ML-DFT (r2SCAN) gives Sb3Sc on amorphous ZrO2 (remark: a learned potential made the glass; this method failed a lab check) an EWF of 3.86 eV.
ML-DFT (r2SCAN) predicts that Ti3V deposited on a-SiO2 (remark: a learned potential made the glass; this method failed a lab check) has an EWF of 3.75 eV.
ML-DFT (r2SCAN) gives Zr3Rh deposited on a-SiO2 (remark: a learned potential made the glass; this method failed a lab check) an EWF of 3.61 eV.
ML-DFT (r2SCAN) predicts that Ti3Cu deposited on a-SiO2 (remark: a learned potential made the glass; this method failed a lab check) has an EWF of 3.83 eV.
ML-DFT (r2SCAN) predicts that Sn3Pt deposited on a-Al2O3, with 7 O/nm² at the interface (remark: a learned potential made the glass; this method failed a lab check) has an EWF of 5.10 eV.
ML-DFT (r2SCAN) gives PdSb deposited on a-Al2O3, with 2 O/nm² at the interface (remark: a learned potential made the glass; this method failed a lab check) an EWF of 5.21 eV.
ML-DFT (r2SCAN) gives Ti3Ga deposited on a-SiO2 (remark: a learned potential made the glass; this method failed a lab check) an EWF of 3.96 eV.
ML-DFT (r2SCAN) gives La3Mo deposited on a-Al2O3 (remark: a learned potential made the glass; this method failed a lab check) an EWF of 3.38 eV.
ML-DFT (r2SCAN) gives CuMo deposited on a-SiO2 (remark: a learned potential made the glass; this method failed a lab check) an EWF of 3.98 eV.
ML-DFT (r2SCAN) gives AuCu on amorphous ZrO2 with 4.5 O/nm² between them (remark: a learned potential made the glass; this method failed a lab check) an EWF of 5.67 eV.
ML-DFT (r2SCAN) gives AuMg deposited on a-ZrO2, with 4.5 O/nm² at the interface (remark: a learned potential made the glass; this method failed a lab check) an EWF of 4.08 eV.
ML-DFT (r2SCAN) gives Ti3Hf deposited on a-HfSiO4 (remark: a learned potential made the glass; this method failed a lab check) an EWF of 3.94 eV.
ML-DFT (r2SCAN) predicts that largely disordered PbV on amorphous ZrO2 (remark: a learned potential made the glass; this method failed a lab check) has an EWF of 3.95 eV.
ML-DFT (r2SCAN) gives crystalline Zn3TiN4 deposited on a-HfO2 (remark: a learned potential made the glass; this method failed a lab check) an EWF of 4.06 eV.
ML-DFT (r2SCAN) gives crystalline HfIrC2 deposited on a-Al2O3 (remark: a learned potential made the glass; this method failed a lab check) an EWF of 4.27 eV.
ML-DFT (r2SCAN) gives crystalline TaNbC2 on amorphous HfO2 (remark: a learned potential made the glass; this method failed a lab check) an EWF of 4.00 eV.